amorphous Si63Ti24Ta13 oxide / ML-r2SCAN (remark: a learned potential made the glass) / predicted band gap including tail states: 3.52 eV
amorphous Ge14Ga17S69 / ML-r2SCAN+D3 (remark: a learned potential made the glass) / predicted bandgap energy with band tails omitted: 2.02 eV
glassy Ge₂₇Si₁₁Te₄₅Se₁₇ (at.%) / ML-r2SCAN+D3 (remark: a learned potential made the glass) / predicted bandgap energy with band tails omitted: 1.15 eV
glassy Mg₂₁Ge₁₅S₆₄ (at.%) / ML-HSE06 (remark: a learned potential made the glass) / predicted bandgap energy with band tails omitted: 3.36 eV
glassy Ga₄As₄₉Te₄₇ (at.%) / ML-r2SCAN+D3 (remark: a learned potential made the glass) / predicted bandgap energy with band tails omitted: 1.03 eV
glassy La₀.₆₅Si₀.₃₅O₁.₀₉₇N₀.₃₈₅ / ML-r2SCAN (remark: a learned potential made the glass) / predicted band gap including tail states: 3.07 eV
glassy (Al₂O₃)₀.₆₈₁(SiO₂)₀.₃₁₉ / ML-r2SCAN (remark: a learned potential made the glass) / predicted band gap including tail states: 4.27 eV
glassy (Sc₂O₃)₀.₅₀₉(Al₂O₃)₀.₂₅₉(Y₂O₃)₀.₀₈₃(SiO₂)₀.₁₄₈ / ML-HSE06 (remark: a learned potential made the glass) / predicted band gap including tail states: 5.28 eV
glassy Si₀.₇₃Sc₀.₁₉Ti₀.₀₈O₁.₅₈₂N₀.₂₁₆ / ML-r2SCAN (remark: a learned potential made the glass) / predicted band gap including tail states: 2.80 eV
amorphous Y49As27Al24 oxide / ML-HSE06 (remark: a learned potential made the glass) / predicted band gap including tail states: 5.00 eV
amorphous As9Sb4Se87 / ML-r2SCAN+D3 (remark: a learned potential made the glass) / predicted bandgap energy with band tails omitted: 1.51 eV
amorphous Al53Ti47 oxide / ML-r2SCAN (remark: a learned potential made the glass) / predicted band gap including tail states: 2.99 eV
glassy Te₅₀Ga₂₅S₂₅ / ML-HSE06 (remark: a learned potential made the glass) / predicted bandgap energy with band tails omitted: 1.49 eV
glassy Si₄Sb₂₃Te₇₃ (at.%) / ML-r2SCAN+D3 (remark: a learned potential made the glass) / predicted bandgap energy with band tails omitted: 0.90 eV
glassy Si₂₀Te₇Se₇₃ (at.%) / ML-HSE06 (remark: a learned potential made the glass) / predicted bandgap energy with band tails omitted: 2.37 eV
amorphous As53Nb47 oxynitride with 18% N / ML-r2SCAN (remark: a learned potential made the glass) / predicted band gap including tail states: 2.31 eV
glassy As₆₃S₃₇ (at.%) / ML-HSE06 (remark: a learned potential made the glass) / predicted bandgap energy with band tails omitted: 2.14 eV
glassy Ge₁₆Si₃₉Te₇Se₃₈ (at.%) / ML-r2SCAN+D3 (remark: a learned potential made the glass) / predicted bandgap energy with band tails omitted: 1.57 eV
glassy Si₀.₉Al₀.₁O₁.₃₇N₀.₃₈₆ / ML-HSE06 (remark: a learned potential made the glass) / predicted band gap including tail states: 5.01 eV
melt-quenched amorphous Si0.58Al0.42OxNy (N/(N+O) = 0.37) / ML-r2SCAN (remark: a learned potential made the glass) / predicted band gap including tail states: 3.54 eV
glassy Ga₂₃As₄Te₄₅S₂₈ (at.%) / ML-r2SCAN+D3 (remark: a learned potential made the glass) / predicted bandgap energy with band tails omitted: 1.13 eV
glassy Ge₁₄Sb₂₁Te₅₉S₆ (at.%) / ML-r2SCAN+D3 (remark: a learned potential made the glass) / predicted bandgap energy with band tails omitted: 1.00 eV
glassy Sc₀.₇₈Sr₀.₁₅Mg₀.₀₇O₀.₈₆₂N₀.₃₅₂ / ML-r2SCAN (remark: a learned potential made the glass) / predicted band gap including tail states: 2.76 eV
amorphous Si71Sr17Al12 oxynitride with 20% N / ML-r2SCAN (remark: a learned potential made the glass) / predicted band gap including tail states: 3.67 eV
glassy Ge₃₃Si₂₅S₄₂ (at.%) / ML-r2SCAN+D3 (remark: a learned potential made the glass) / predicted bandgap energy with band tails omitted: 1.64 eV
amorphous Ge23Se37Te40 / ML-r2SCAN+D3 (remark: a learned potential made the glass) / predicted bandgap energy with band tails omitted: 1.23 eV
glassy (SiO₂)₀.₇₂₆(Al₂O₃)₀.₁₉₇(La₂O₃)₀.₀₇₆ / ML-HSE06 (remark: a learned potential made the glass) / predicted band gap including tail states: 5.65 eV
glassy Ga₁₈Sb₁₆S₆₆ (at.%) / ML-HSE06 (remark: a learned potential made the glass) / predicted bandgap energy with band tails omitted: 2.19 eV
glassy Ge₀.₉₅Sr₀.₀₅O₁.₂₅₄N₀.₄₆₄ / ML-r2SCAN (remark: a learned potential made the glass) / predicted band gap including tail states: 2.61 eV
glassy (SiO₂)₀.₅₂₉(Al₂O₃)₀.₁₇₆(SrO)₀.₂₉₄ / ML-r2SCAN (remark: a learned potential made the glass) / predicted band gap including tail states: 4.36 eV
glassy Ga₇Si₁₆Se₁₀S₆₇ (at.%) / ML-r2SCAN+D3 (remark: a learned potential made the glass) / predicted bandgap energy with band tails omitted: 2.17 eV
glassy Si₀.₅₇Al₀.₄₃O₁.₅₇₉N₀.₁₃₇ / ML-HSE06 (remark: a learned potential made the glass) / predicted band gap including tail states: 5.00 eV